Output of a DFT surrogate for real and hypothetical materials

ML-r²SCAN run on CaGdO7TaZr(112) surface [Imma] finished: surface energy = 1.32 J/m2
ML-HSE run on amorphous La54Al39Si7 oxide (remark: a learned potential made the glass) finished: predicted gap with tail states = 5.19 eV
ML-r2SCAN+rVV10 on a learned potential's paths run on AsCuNa2 [Cmcm], Cu interstitial migration, ion charge: 1, path: the easiest finished: migration barrier = 0.32 eV
ML-r2SCAN+rVV10 run on Al4As6InLiTe2 [R3m] finished: formation energy = -0.49 eV/atom
ML-r²SCAN run on InKNaO4Sc [P21/m] finished: mean linear thermal expansion at 300 K = 13.2 ppm/K
ML-r²SCAN run on crystalline CuWC2 gate on a-ZrO2, interfacial oxygen 2 nm⁻² (remark: a learned potential made the glass; this method failed a lab check) finished: effective work function = 4.12 eV
ML-r2SCAN+rVV10 run on CsCl-type PrHg (100) grown on orthorhombic silver thiophosphate (010) (remark: this method failed a lab check) finished: work of separation = 2.82 J/m²
ML-r2SCAN+rVV10 run on cubic yttrium phosphide (100) grown on rhombohedral barium hexafluoronickelate(IV) (11-20) (remark: this method failed a lab check) finished: work of separation = 1.95 J/m²
ML-r2SCAN+rVV10 run on Bi2SeTe2 in bilayer form (remark: this method failed a lab check) finished: work of separation = 0.296 J/m²
ML-r2SCAN with HSE06 band edges run on interface between Zr5Te4 and H-terminated diamond (001) (remark: this method failed a lab check) finished: electron barrier = 4.78 eV
ML-HSE run on Al2P3Rb3 [P21/m] finished: predicted band gap = 2.32 eV
ML-r2SCAN+rVV10 run on cubic sodium sulfide (111) grown on cubic titanium nitride (100) (remark: this method failed a lab check) finished: work of separation = 0.47 J/m²
ML-r²SCAN run on Ir7Sn6Y4 [Im-3m] finished: formation energy = -0.79 eV/atom
ML-r²SCAN run on interface between TiZn3 and AlGaN2 (10-10) finished: interface energy = 0.46 J/m²
ML-r2SCAN+rVV10 run on Fm-3m GeTe(100) on Cmcm ZrGe2(010) (remark: this method failed a lab check) finished: work of separation = 1.79 J/m²
ML-r2SCAN+rVV10 with HSE06 band edges run on Immm RbO(001) on Imma SiB3(010) finished: valence offset (film less substrate) = 0.76 eV
ML-r²SCAN run on Ge5Hf2Ru(2-1-13) surface [P-3] finished: surface energy = 1.17 J/m2
ML-r2SCAN+rVV10 run on amorphous B2O3-Ta2O5-Al2O3 (32 mol% Ta2O5 and 27 mol% Al2O3, balance B2O3) (remark: a learned potential made the glass) finished: Young's modulus = 71 GPa
ML-r²SCAN run on Ba3KPd2S4Th [Pmm2] finished: predicted band gap = 0.00 eV
ML-r2SCAN+rVV10 run on I4/mcm CuAl2(211) on P63/mmc Sr(0001) (remark: this method failed a lab check) finished: work of separation = 1.75 J/m²
ML-r²SCAN run on CrMo(102) surface [Pmma] finished: surface energy = 2.92 J/m2
ML-r2SCAN+rVV10 run on Cs2CuI2H2 [Fmmm] finished: mean electron effective mass = 1.87 m_e
ML-r2SCAN+rVV10 with HSE06 band edges run on film of tetragonal cadmium germanium arsenide (110) on rhombohedral Ca2AsI (0001) finished: valence offset (film less substrate) = 0.29 eV
an ML model of a dielectric-dependent hybrid with spin–orbit coupling run on NaTaO3/SrSn0.5Ge0.5O3 on SrTiO3(001) (remark: this method failed a lab check) finished: electron barrier from the first layer into the second = -0.77 eV